Estimates, from a fitted model

# ML-estimated atomic volume [Å³]; ML-estimated thermal conductivity [W/(m K)]; ML-estimated hardness [gigapascals]
GaBi2K3O6 is 18.01, 1.23, 3.04
P2PbO4 is 14.88, 1.93, 2.88
ZrC3H8OCl5.75Br0.25 is 16.19, 1.27, 1.15
Re2H6PbCI2O10 is 15.20, 1.35, 2.00
K2S4Se is 27.5, 1.04, 0.91
Mn2H20C9O3 is 8.99, 2.03, 1.59
PrKTe2S8 is 26.5, 0.89, 1.39
Ge2Fe3 is 13.12, 4.31, 5.9
WNaLi2F6 (Fm-3m) is 11.84, 1.89, 2.25
AlP2H6NO8 is 9.43, 1.27, 2.05
BaMg3SiN4 is 13.17, 2.90, 9.3
La2SeF4 is 16.92, 2.78, 4.03
Sn2PdZnO6 is 11.65, 5.1, 9.1
AuGe2 is 19.24, 18.4, 4.20
NiCd2Cs2Br8 is 32.9, 0.450, 0.77
AgC6Cl6 is 19.18, 1.36, 1.34
YCoGa4Ge2 is 17.79, 17.5, 4.29
Hg2SiTe2Se2 is 28.6, 0.452, 1.33
Rh6Pb4Cs is 20.4, 11.4, 3.33
Hg2Ge3 is 22.3, 11.2, 1.52
C2F3HgS2 is 17.90, 1.10, 0.91
Ba3SbIr2O9 is 14.22, 1.87, 8.2
Pb3Sr2CaO9 is 14.23, 1.49, 5.8
HfTeAs is 22.1, 2.30, 4.07
SmEr7SnTe2Au3 is 25.8, 3.95, 3.21
MoLi3S4Cl is 21.3, 1.96, 1.70
InSrNa2F7 is 14.20, 1.31, 1.73
LaCsO2 is 21.2, 1.94, 3.66
V2AlLi3As4H2O17 is 11.16, 2.09, 5.2
GaRbAs3HS10 is 24.2, 0.93, 1.32
K3Na3Ti2F12 is 14.94, 1.48, 2.98
Cs3Zr2Ta5S18 is 26.4, 0.82, 2.09